We used a machine-learned model to estimate what the named method would give for every value below; these are not calculations or measurements. Some random noise has been added.

We report the ML-predicted r2SCAN+rVV10 relaxed adhesion energy (work per area to split the interface, minimized over which surface keeps the impurity) for Rh(111) on LiF(110) (rock salt structure) with 5.1e14 atoms/cm² of B trapped beneath the film (remark: this method failed a lab check: a work of adhesion's change between two substrates) as 1.0 J/m².
The short answer is that the ML-predicted HSE06 neutral-pair binding energy (positive when the pair is more stable than its separate neutral parts) for the nearest-neighbour configuration of Cr substituting for Si and N occupying one C site in 3C-SiC is 2.0 eV.
The pair dissociation energy (energy needed to split the neutral pair into isolated neutral defects) that ML-predicted HSE06 assigns to one vanadium atom in an interstitial position and the In monovacancy in adjacent positions in the InP lattice is 4.37 eV.
According to ML-predicted HSE06, the pair binding strength (energy by which the neutral pair lies below its separate neutral constituents) for Cd substituting for Zn and one Au atom in place of a host Zn atom on neighbouring sites in ZnTe equals 0.6 eV.
Note that the ML-predicted r2SCAN separation energy per unit area (after relaxation, impurity kept on the side that minimizes the energy) for the Ta(110)-on-Pd2Si(10-11) (Fe2P structure) interface carrying 3.5 B atoms per square nanometre (remark: not checked against measurements) is about 3.25 J/m².
The ML-predicted HSE06 pair dissociation energy (energy needed to split the neutral pair into isolated neutral defects) for the Sc_Ge substitutional defect directly beside interstitial S in quartz-type GeO2 is 2.5 eV.
Property: best-site segregation energy (interface minus semiconductor interior); system: a substitutional Ge atom at the Si(111) face beneath a layer of Pt (fcc) (remark: an idealized interface); ML-predicted r2SCAN value: about 0.0 eV.
Estimated work of separation for a film of Ir(111) on Al-ended 312 MAX-type Ti3AlC2(0001) with 7.0 O atoms per square nanometre at the interface (remark: not checked against measurements) (ML-predicted r2SCAN): 3.90 J/m².
